Machine-learning estimates for possibly hypothetical materials

## NbBPtAu (No. 12)
ML-LDA results
E_form: -0.4 eV atom⁻¹

## monolayer GeS on Os(0001)
ML-r2SCAN+rVV10 with HSE06 band edges results
remark: this method failed a lab check
Schottky barrier height for electrons: 0.9 eV

## BaPbGeO4 (P212121)
ML-PBEsol results
bulk modulus: 52 GPa

## amorphous La-Al-O (cation ratio La:Al = 78:22)
ML-r2SCAN+rVV10 results
remark: a learned potential made the glass
energy of formation ΔEf: -3.6 eV atom⁻¹

## Cu₂PuO₄(001) slab (No. 88), from the bulk band edges
ML-r2SCAN results
E_vac − E_VBM: 5.3 eV

## NiAuF (No. 31)
ML-r2SCAN results
rigidity modulus: 28 GPa

## LaNiGe₃ (No. 25), V_Ge⁰, germanium chemical potential at its upper limit
ML-r2SCAN results
ΔEf: 1.2 eV

## GaSb–InGaP (93.75% In) heterointerface on a (001) InP substrate
ML-HSE06 + SOC results
remark: this method failed a lab check
Ec(In₀.₉₃₇₅Ga₀.₀₆₂₅P) - Ec(GaSb): -0.5 eV